Neural-network predictions for possibly hypothetical materials (not simulated directly):

YCuTeS (space group P3m1), at 300 K; ML-r2SCAN; median speed (heat carriers): 2.10 km/s
PdSe3Si (space group C2/m, #12), at 300 K; ML-r2SCAN+rVV10; median speed (heat carriers): 2.12 km/s
SrHfN2 (space group P4/nmm), at 300 K; ML-r2SCAN; median speed (heat carriers): 2.58 km/s
SrZnPF (space group P4/nmm), at 300 K; ML-r2SCAN; median speed (heat carriers): 2.55 km/s
BaCaGaO5Tc (space group C2, #5), at 300 K; ML-r2SCAN+U; median speed (heat carriers): 3.01 km/s
PbBiO(PO4) (space group P-1), at 300 K; ML-r2SCAN; median speed (heat carriers): 1.68 km/s
tellurium disulfide (space group P21/m, #11), at 300 K; ML-r2SCAN; median speed (heat carriers): 1.77 km/s
NiFe2SiO4 (space group Cm), at 300 K; ML-r2SCAN+U; median speed (heat carriers): 2.86 km/s
AgGaSnS4 (space group Imma), at 300 K; ML-r2SCAN; median speed (heat carriers): 2.26 km/s
Ag2F2GeH4 (space group C2/m, #12), at 300 K; ML-r2SCAN+rVV10; median speed (heat carriers): 1.74 km/s
Cu2GeMnSe4 (space group Pnma, #62), at 300 K; ML-r2SCAN; median speed (heat carriers): 2.00 km/s
Ge2O9Sr3Ti (space group P-3m1, #164), at 300 K; ML-r2SCAN; median speed (heat carriers): 3.89 km/s
O6Se2Ti (space group P21/c, #14), at 300 K; ML-r2SCAN+U; median speed (heat carriers): 1.97 km/s
F4MgMn (space group P1, #1), at 300 K; ML-r2SCAN+U; median speed (heat carriers): 2.98 km/s
CdGeTe2 (space group P3m1, #156), at 300 K; ML-r2SCAN+rVV10; median speed (heat carriers): 1.42 km/s
Bi2O6ScY (space group P21/c, #14), at 300 K; ML-r2SCAN; median speed (heat carriers): 2.29 km/s
Ga2O10Se3 (space group P21/c, #14), at 300 K; ML-r2SCAN; median speed (heat carriers): 2.53 km/s
ordered GeS0.5Se0.5 (space group Cm, #8), at 300 K; ML-r2SCAN+rVV10; median speed (heat carriers): 1.86 km/s
Ba2GeTe5 (space group Cm, #8), at 300 K; ML-r2SCAN+rVV10; median speed (heat carriers): 1.23 km/s
Er2CdTe4 (space group Fd-3m), at 300 K; ML-r2SCAN+rVV10; median speed (heat carriers): 1.47 km/s
CaFMgP (space group P4/nmm, #129), at 300 K; ML-r2SCAN; median speed (heat carriers): 3.30 km/s
SrAgScSe3 (space group P21/m), at 300 K; ML-r2SCAN; median speed (heat carriers): 1.94 km/s
Sr8Ta4Ga3FeO24 (space group Pnma), at 300 K; ML-r2SCAN+U; median speed (heat carriers): 2.94 km/s
Ag2P2RaSr (space group P-3m1, #164), at 300 K; ML-r2SCAN; median speed (heat carriers): 1.93 km/s